Estimates for ideal, clean interfaces

formula & theory & remark & work of separation [J/m²] \\
\hline
P63/mmc TiSe(10-10) on Pm-3m HfIr3(100) & ML-estimated r²SCAN+rVV10 & - & 3.7 \\
FeCo(110) with a MgB₂(101̄0) overlayer & ML-estimated r²SCAN+rVV10 & - & 4.6 \\
SrSn(010) with a TaNi₃(100) overlayer & ML-estimated r²SCAN+rVV10 & - & 1.9 \\
In(101)/Si-terminated V₃Si(111) (A15 type) interface & ML-estimated r²SCAN+rVV10 & this method has passed no lab check, and failed one on pairs that react & 2.2 \\
Sr(001)/NiSi₂(111) (fluorite type) interface & ML-estimated r²SCAN+rVV10 & this method has passed no lab check, and failed one on pairs that react & 1.8 \\
Cu(100) with a Nb₃Sn(100) overlayer & ML-estimated r²SCAN+rVV10 & - & 3.2 \\
RbNdSe₂(101̄4) with a HgCdTe₂(112) [zincblende (110)] overlayer & ML-estimated r²SCAN+rVV10 & - & 0.4 \\
Ru(0001)/ZrSi(111) (FeB type) interface & ML-estimated r²SCAN+rVV10 & this method has passed no lab check, and failed one on pairs that react & 4.1 \\
SrMg₂N₂(101̄1) with a LiOH(001) overlayer & ML-estimated r²SCAN+rVV10 & - & 0.8 \\
CoAl(110)/CdF₂(110) (fluorite type) interface & ML-estimated r²SCAN+rVV10 & this method failed a lab check: a work of adhesion's change between two substrates & 1.3 \\
InGaN₂(110) [wurtzite (10-10)] with a ZrNi₃(101̄0) overlayer & ML-estimated r²SCAN+rVV10 & this method failed a lab check: work of separation & 2.6 \\
PdSi(101) with an AuSn(101̄1) overlayer & ML-estimated r²SCAN+rVV10 & - & 1.9 \\
TiRu(111) with a monoclinic MoO₂(100) overlayer & ML-estimated r²SCAN+rVV10 & - & 3.1 \\
In₂Ge₂O₇(010) with a ZrRu(100) overlayer & ML-estimated r²SCAN+rVV10 & this method failed a lab check: work of separation & 3.1 \\
Sr₃P₄(100) with a GaAs(100) overlayer & ML-estimated r²SCAN+rVV10 & - & 1.8 \\
CoF₂(110) with a MgSe₂(110) overlayer & ML-estimated r²SCAN+rVV10 & - & 1.3 \\
Hf(0001) with a CoGe(100) overlayer & ML-estimated r²SCAN+rVV10 & - & 4.3 \\
Fm-3m Co2MnGe(110) on Fm-3m Cs2SnCl6(110) & ML-estimated r²SCAN+rVV10 & this method failed a lab check: work of separation & 1 \\
Ca(001) on GeO2(0001) (quartz structure) & ML-estimated r²SCAN+rVV10 & this method failed a lab check: a work of adhesion's change between two substrates & 2.4 \\
Li₂AgSb(110) with an Ir(110) overlayer & ML-estimated r²SCAN+rVV10 & this method failed a lab check: work of separation & 3.2 \\
V₃Sb(100) with a Na(111) overlayer & ML-estimated r²SCAN+rVV10 & - & 1.1 \\
Pt₂Si(101) with a Nb₂GaC(0001) overlayer & ML-estimated r²SCAN+rVV10 & - & 4.4 \\
Pm-3m SrMg(110) on Cmc21 BaZnF4(010) & ML-estimated r²SCAN+rVV10 & this method failed a lab check: work of separation & 0.8 \\
P63/mcm Zr5Ge3(10-10) on R-3m AgScO2(0001) & ML-estimated r²SCAN+rVV10 & this method failed a lab check: work of separation & 2.8 \\